ML-r2SCAN+rVV10 predicts that monoclinic CrSe3 (space group P21/c) has a mh of 1.9 m₀.

ML-r²SCAN gives hexagonal ScHf3Ti2 (21-30) (space group P-62m) a specific surface energy of 1.9 J m-2.

ML-r2SCAN+rVV10 predicts that Si17As34Sb4Te45 glass (remark: a learned potential made the glass) has a Young's modulus (Y) of 20 GPa.

ML-r²SCAN gives BaSrY2S5 (space group P21/m) a mh of 0.9 m₀.